At the ML-r2SCAN shifted to the HSE06 gap level, CsO₂Sc (space group Fd-3m) shows a predicted onset above band gap of 0.490 eV.

At the ML-r2SCAN shifted to the HSE06 gap level, YSiO2P (space group C2/c) shows a predicted onset above band gap of 0.264 eV.

According to ML-r2SCAN shifted to the HSE06 gap, Cr₃Mg₃Mo₄O₂₈Zr₂ (space group P-1) has a predicted onset above band gap of 0.065 eV.

According to ML-r2SCAN shifted to the HSE06 gap, La₂O₁₂Te₃ (space group Pbcn) has a predicted onset above band gap of 0.597 eV.

At the ML-r2SCAN shifted to the HSE06 gap level, EuTiAs6HO19 (space group P-1) shows a predicted onset above band gap of 0.069 eV.

At the ML-r2SCAN+rVV10 shifted to the HSE06 gap level, Ca₂LaLiTe₄ (space group Cmcm) shows a predicted onset above band gap of 0.752 eV.

At the ML-r2SCAN shifted to the HSE06 gap level, Gd₃Lu₁₃O₂₄ (space group R-3) shows a predicted onset above band gap of 0.114 eV.

According to ML-r2SCAN+rVV10 shifted to the HSE06 gap, AgRbS (space group P6₃/mmc) has a predicted onset above band gap of 0.000 eV.

According to ML-r2SCAN+rVV10 shifted to the HSE06 gap, C4H9PbCl2I3O11 (space group P-1) has a predicted onset above band gap of 0.082 eV.

According to ML-r2SCAN+rVV10 shifted to the HSE06 gap, Al₆Se₄Te₈Zn₃ (space group I4mm) has a predicted onset above band gap of 0.401 eV.

At the ML-r2SCAN shifted to the HSE06 gap level, Ba4TlWReO12 (space group Pm) shows a predicted onset above band gap of 0.231 eV.

According to ML-r2SCAN+rVV10 shifted to the HSE06 gap, FeInIrS5 (space group C2/m) has a predicted onset above band gap of 0.169 eV.

At the ML-r2SCAN shifted to the HSE06 gap level, Ca₂NbO₆Y (space group P2₁/c) shows a predicted onset above band gap of 0.220 eV.

At the ML-r2SCAN+rVV10 shifted to the HSE06 gap level, Cl₈Ga₂Sr (space group P2/c) shows a predicted onset above band gap of 0.116 eV.

According to ML-r2SCAN+U shifted to the HSE06 gap, CoF₆Ga₂N₂Te (space group P6₃/m) has a predicted onset above band gap of 0.253 eV.

According to ML-r2SCAN shifted to the HSE06 gap, AgLi₅O₃ (space group C2/c) has a predicted onset above band gap of 0.427 eV.

At the ML-r2SCAN shifted to the HSE06 gap level, InS₄Sb (space group Imma) shows a predicted onset above band gap of 0.700 eV.

At the ML-r2SCAN+rVV10 shifted to the HSE06 gap level, AgAlSSe (space group Cc) shows a predicted onset above band gap of 0.204 eV.

At the ML-r2SCAN+rVV10 shifted to the HSE06 gap level, Au₂BC₁₃Cl₂₃ (space group P2₁) shows a predicted onset above band gap of 0.085 eV.

At the ML-r2SCAN+rVV10 shifted to the HSE06 gap level, AgPrSeTe (space group R-3m) (remark: 4f levels left out) shows a predicted onset above band gap of 0.217 eV.

According to ML-r2SCAN+rVV10 shifted to the HSE06 gap, CsI₆Tl (space group P2/m) has a predicted onset above band gap of 0.183 eV.

According to ML-r2SCAN shifted to the HSE06 gap with spin–orbit coupling, Ag₃SbTe₃ (space group R-3) has a predicted onset above band gap of 0.142 eV.

At the ML-r2SCAN+rVV10 shifted to the HSE06 gap level, C4H10CdBr4F6N2 (space group C2/c) shows a predicted onset above band gap of 0.160 eV.

According to ML-r2SCAN shifted to the HSE06 gap, Ca₂MoO₅ (space group I4mm) has a predicted onset above band gap of 0.442 eV.

According to ML-r2SCAN shifted to the HSE06 gap, BCF₆Rb (space group P2₁/c) has a predicted onset above band gap of 0.410 eV.

At the ML-r2SCAN shifted to the HSE06 gap level, BaCa₉Ge₃N₈O₅Si₂ (space group P-1) shows a predicted onset above band gap of 0.302 eV.

At the ML-r2SCAN shifted to the HSE06 gap level, HLiNd₂O₃ (space group Immm) (remark: 4f levels left out) shows a predicted onset above band gap of 1.013 eV.

At the ML-r2SCAN+rVV10 shifted to the HSE06 gap level, AsGaSSe₃ (space group P1) shows a predicted onset above band gap of 0.662 eV.

At the ML-r2SCAN shifted to the HSE06 gap level, GaLiO₃Rb₂ (space group Cmme) shows a predicted onset above band gap of 0.114 eV.

At the ML-r2SCAN+U+rVV10 shifted to the HSE06 gap level, AuCl₈Sn₂Tl (space group P-1) shows a predicted onset above band gap of 0.181 eV.

At the ML-r2SCAN+rVV10 shifted to the HSE06 gap level, BaS₄Tm₂ (space group Pnma) (remark: 4f levels left out) shows a predicted onset above band gap of 0.813 eV.

At the ML-r2SCAN shifted to the HSE06 gap level, Ag₉Ge₂O₁₁P (space group P1) shows a predicted onset above band gap of 0.699 eV.